# Properties predicted by machine learning for real and hypothetical materials

Formula  Symmetry  System  Theory  Remark  Result
RbTl3Se4  P2/c, monoclinic  (121)-oriented surface  ML-r2SCAN+rVV10  -  VBM depth below vacuum 4.68 eV
W(110)/C40-type TaSi2(10−11)  -  -  ML-r2SCAN+rVV10  this method failed a lab check  work of separation 4.46 J m-2
amorphous Cu78Ca22 oxide  -  -  ML-r2SCAN  a learned potential made the glass  static dielectric constant 13.1
F-43m BAs(110) on I-42m Cu2ZnGeSe4(101)  -  -  ML-r2SCAN+rVV10  this method failed a lab check  work of separation 0.96 J m-2
TiGe2O4  P4_2/mbc, tetragonal  -  ML-HSE06  -  estimated energy gap 2.06 eV
Sr3TiVO7  P21/c  -  ML-r2SCAN+U  without LO-TO splitting  highest-frequency Γ mode without LO–TO splitting 802 cm⁻¹
Ga20Al9As15Te56 glass (at.%)  -  -  ML-HSE06  a learned potential made the glass  estimated gap without tail states 1.61 eV
1L-MoSe2 in contact with Ti2CCl2  -  -  ML-r2SCAN+rVV10 with HSE06 band edges  this method failed a lab check  φBn 0.92 eV
La3Th3Mn2Si10  P3m1, trigonal  -  ML-r2SCAN  -  shear modulus G 57 GPa
Ir2ZrSn  I4/mmm, tetragonal  -  ML-r2SCAN, quasi-harmonic to first order  -  direction-averaged linear expansion coefficient αL(300 K) computed with the r2SCAN functional 8.6 ppm/K
Y3Zr2Ca4  C2/m  -  ML-r2SCAN  -  estimated energy gap 0.00 eV
cubic Al(100) on a tetragonal LiOH(001) substrate  -  -  ML-r2SCAN+rVV10 with HSE06 band edges  this method failed a lab check  φBn 3.93 eV
(TiO2)0.51(SiO2)0.41(MgO)0.08 glass  -  -  an ML model of a learned potential  -  mass density ρm 3.16 g/cm3
Bi2CdSe4  R-3m, rhombohedral  -  ML-r2SCAN+rVV10  -  E_f -0.50 eV atom⁻¹
PrAuSi  P6_3mc, hexagonal  -  ML-r2SCAN  -  shear modulus G 49 GPa
Al3Fe2Ir9Pt6W2  P4/mmm, tetragonal  -  ML-r2SCAN  -  E_f -0.48 eV atom⁻¹